Machine-learning estimates, not calculations

ML-DFT-r2SCAN predicts that interstitial Cu diffusion in monoclinic ZrO2 (P21/c) (q=0) has a migration barrier of 1.79 eV.
estimated DFT-r2SCAN gives interstitial Cu diffusion in orthorhombic YF3 (Pnma) (q=+1) a migration barrier of 1.14 eV.
surrogate DFT-HSE06 predicts that interstitial Bi diffusion in β-Si3N4 (P63/m) (q=+1) has a migration barrier of 0.2 eV.
estimated DFT-HSE06 gives interstitial H diffusion in wurtzite GaN (P63mc) (q=-1) a migration barrier of 1.68 eV.
ML-predicted DFT-r2SCAN predicts that Li migration by the interstitial mechanism in InGaAs2 (P-4m2) (ordered zinc-blende, charge +1) has a migration barrier of 0.44 eV.
ML-DFT-r2SCAN gives V(Y)-mediated Ta(Y) diffusion in rhombohedral YOF (R-3m) (q=-1) a migration barrier of 3.41 eV.
estimated DFT-r2SCAN gives I migration by the vacancy mechanism in Al2O3 (R-3c) (corundum, on O's site, paired with a vacancy of O, charge +1) a migration barrier of 4.73 eV.
ML-predicted DFT-r2SCAN predicts that interstitial I diffusion in anatase TiO2 (I41/amd) (q=+3) has a migration barrier of 1.45 eV.
surrogate DFT-r2SCAN gives C migration by the vacancy mechanism in HfO2 (Pca21) (polar orthorhombic, on O's site, paired with a vacancy of O, charge +2) a migration barrier of 1.47 eV.
ML-predicted DFT-HSE06 predicts that Ge migration by the vacancy mechanism in ZnS (F-43m) (zinc-blende, on Zn's site, paired with a vacancy of Zn, charge 0) has a migration barrier of 1.91 eV.
surrogate DFT-r2SCAN gives P migration by the interstitial mechanism in BeO (P63mc) (wurtzite, charge +1) a migration barrier of 1.56 eV.
ML-predicted DFT-HSE06 predicts that interstitial Bi diffusion in 4H-SiC (P63mc) (q=0) has a migration barrier of 1.97 eV.
ML-estimated DFT-r2SCAN predicts that interstitial Re diffusion in fluorite-type CaF2 (Fm-3m) (q=+3) has a migration barrier of 2.17 eV.
ML-estimated DFT-HSE06 gives V(C)-mediated Ba(C) diffusion in diamond-cubic C (Fd-3m) (q=+2) a migration barrier of 9.07 eV.
ML-DFT-HSE06 predicts that interstitial Si diffusion in ordered crystalline InGaZnO4 (P2/m) (q=0) has a migration barrier of 0.83 eV.
ML-DFT-r2SCAN predicts that interstitial As diffusion in zircon-type ZrSiO4 (I41/amd) (q=+1) has a migration barrier of 0.6 eV.
estimated DFT-r2SCAN gives interstitial vanadium diffusion in rutile GeO2 (P42/mnm) (q=+3) a migration barrier of 0.97 eV.
ML-estimated DFT-r2SCAN gives Ni migration by the interstitial mechanism in SiGe (F-43m) (ordered zinc-blende, charge 0) a migration barrier of 0.5 eV.
surrogate DFT-r2SCAN gives interstitial Pt diffusion in zinc-blende BN (F-43m) (q=0) a migration barrier of 1.55 eV.
ML-predicted DFT-r2SCAN predicts that V(Sc)-mediated Nb(Sc) diffusion in bixbyite Sc2O3 (Ia-3) (q=-1) has a migration barrier of 3.01 eV.
estimated DFT-HSE06 gives interstitial Au diffusion in α-quartz SiO2 (P3221) (q=0) a migration barrier of 0.28 eV.
ML-estimated DFT-HSE06 predicts that V(Ga)-mediated B(Ga) diffusion in zinc-blende GaP (F-43m) (q=-3) has a migration barrier of 2.46 eV.
estimated DFT-r2SCAN predicts that V(Au)-mediated Pd(Au) diffusion in fcc Au (Fm-3m) has a migration barrier of 0.83 eV.
estimated DFT-r2SCAN gives interstitial Cr diffusion in cuprite Cu2O (Pn-3m) (q=+1) a migration barrier of 0.57 eV.
ML-estimated DFT-HSE06 gives interstitial Ru diffusion in bulk 2H-WSe2 (P63/mmc) (q=+1) a migration barrier of 1.35 eV.
estimated DFT-r2SCAN gives C migration by the interstitial mechanism in In2O3 (Ia-3) (bixbyite, charge +2) a migration barrier of 1.58 eV.
surrogate DFT-HSE06 predicts that interstitial Hf diffusion in zinc-blende ZnSe (F-43m) (q=0) has a migration barrier of 1.27 eV.
estimated DFT-r2SCAN gives Mo migration by the interstitial mechanism in Ga2O3 (C2/m) (β-phase, charge +3) a migration barrier of 1.45 eV.
estimated DFT-r2SCAN predicts that interstitial C diffusion in zinc-blende CdTe (F-43m) (q=+2) has a migration barrier of 0.81 eV.
ML-predicted DFT-HSE06 gives interstitial Au diffusion in rhombohedral LiTaO3 (R3c) (q=+2) a migration barrier of 1.6 eV.
ML-DFT-HSE06 gives V(O)-mediated Cl(O) diffusion in zircon-type HfSiO4 (I41/amd) (q=-1) a migration barrier of 4.61 eV.
ML-estimated DFT-r2SCAN gives interstitial Sn diffusion in hexagonal La2O3 (P-3m1) (q=+2) a migration barrier of 1.26 eV.